ML-GGA-PBEsol gives AlCo4Ga6 (P-3m1) a room-temperature resistivity of 21.3 uOhm cm.
ML-r²SCAN predicts that Th2Ni3S2 (R-3m) has a room-temperature resistivity of 58 uOhm cm.
ML-r²SCAN gives Fe2TcIn (P4/nmm) a room-temperature resistivity of 39.1 uOhm cm.
ML-r²SCAN predicts that TiHg3 (P63/mmc) has a room-temperature resistivity of 56 uOhm cm.
ML-r²SCAN gives V5Si3Te2O5 (P6_3/mcm) a room-temperature resistivity of 71 uOhm cm.
ML-r²SCAN gives Sn4IrRhSr2 (Amm2) a room-temperature resistivity of 26.0 uOhm cm.
ML-GGA-PBEsol gives BiV8Si4 (P6_3/mmc) a room-temperature resistivity of 80 uOhm cm.
ML-r²SCAN predicts that Pb4CdLi8Na3 (P-4) has a room-temperature resistivity of 30.3 uOhm cm.
ML-GGA-PBEsol gives Ni3Sc8Zr4Ge9 (P-1) a room-temperature resistivity of 123 uOhm cm.
ML-r²SCAN gives ZrV2Cu9Ni4 (Cmcm) a room-temperature resistivity of 40.3 uOhm cm.
ML-r²SCAN gives Mg6Nb4Co3Ru2Rh (P4/mmm) a room-temperature resistivity of 30.7 uOhm cm.
ML-r²SCAN gives InTbSi2 (Cmcm) a room-temperature resistivity of 24.7 uOhm cm.
ML-GGA-PBEsol gives GaPt3Ba4 (Pmm2) a room-temperature resistivity of 61 uOhm cm.
ML-r²SCAN gives Ti5N2 (C2/m) a room-temperature resistivity of 80 uOhm cm.
ML-r²SCAN gives Sc2Ti4MnSb4Rh11 (Cmmm) a room-temperature resistivity of 61 uOhm cm.
ML-r²SCAN predicts that MgAg4Zn3 (Pmm2) has a room-temperature resistivity of 6.6 uOhm cm.
ML-GGA-PBEsol predicts that ScAl2Ge (I4/mmm) has a room-temperature resistivity of 12.8 uOhm cm.
ML-GGA-PBEsol gives Zr3BAu5O6 (Pm) a room-temperature resistivity of 18.0 uOhm cm.
ML-r²SCAN predicts that BiIn3Te2 (I4/mmm) has a room-temperature resistivity of 23.4 uOhm cm.
ML-r²SCAN gives GaTi10Sb6 (P-31m) a room-temperature resistivity of 91 uOhm cm.
ML-GGA-PBEsol gives Hg2Rb (Imma) a room-temperature resistivity of 56 uOhm cm.
ML-r²SCAN gives ScYAsP (P2_12_12) a room-temperature resistivity of 28.5 uOhm cm.
ML-r²SCAN predicts that Hf3Nd4 (I-43d) has a room-temperature resistivity of 162 uOhm cm.
ML-r²SCAN gives Cu5Au3La2 (Cmc2_1) a room-temperature resistivity of 57 uOhm cm.